# Learned estimates of DFT results for possibly hypothetical materials (not simulated directly)

a-Ir$_{36}$Ti$_{35}$Zr$_{29}$ / ML-r²SCAN (remark: a learned potential made the glass) / mass density ρ$_{m}$ 10.5 g/cm^3
amorphous Ga42Zn33Zr25 oxide / ML-r²SCAN+rVV10 (remark: a learned potential made the glass) / mass density ρ$_{m}$ 5.3 g/cm^3
glassy Ta$_{2}$O$_{5}$-TeO$_{2}$-MgO-Al$_{2}$O$_{3}$ (molar ratio 41.7:34.5:21.6:2.2) / ML-r²SCAN+rVV10 (remark: a learned potential made the glass) / mass density ρ$_{m}$ 6.6 g/cm^3
glassy S$_{63}$Ga$_{29}$Ge$_{8}$ / ML-r²SCAN+rVV10 (remark: a learned potential made the glass) / mass density ρ$_{m}$ 3.2 g/cm^3
glassy GeO$_{2}$-Y$_{2}$O$_{3}$-ZnO (molar ratio 90.1:4.7:5.2) / ML-r²SCAN+rVV10 (remark: a learned potential made the glass) / mass density ρ$_{m}$ 4.1 g/cm^3
glassy PbO-Nb$_{2}$O$_{5}$-SiO$_{2}$ (molar ratio 75.4:14.3:10.3) / ML-r²SCAN+rVV10 (remark: a learned potential made the glass) / mass density ρ$_{m}$ 7.0 g/cm^3
amorphous Fe60Pb21Na19 oxide / ML-r²SCAN+rVV10 (remark: a learned potential made the glass) / mass density ρ$_{m}$ 5.8 g/cm^3
amorphous Se68Ge19Nb8Al5 oxide / ML-r²SCAN+rVV10 (remark: a learned potential made the glass) / mass density ρ$_{m}$ 4.1 g/cm^3
glassy Ga$_{2}$O$_{3}$-ZnO (molar ratio 43.9:56.1) / ML-r²SCAN+rVV10 (remark: a learned potential made the glass) / mass density ρ$_{m}$ 5.3 g/cm^3
amorphous Co85Zr11Hf4 / ML-r²SCAN (remark: a learned potential made the glass) / mass density ρ$_{m}$ 9.0 g/cm^3
a-Fe$_{85}$B$_{8}$Ti$_{7}$ / ML-r²SCAN (remark: a learned potential made the glass) / mass density ρ$_{m}$ 7.3 g/cm^3
amorphous Ge50In10S30Se10 / ML-r²SCAN+rVV10 (remark: a learned potential made the glass) / mass density ρ$_{m}$ 4.5 g/cm^3